Machine-learning estimates, not calculations

Q: What does ML-r2SCAN give for the +1 state of Mn(i) in 4H-SiC?
A: The diffusion barrier is 3.34 eV.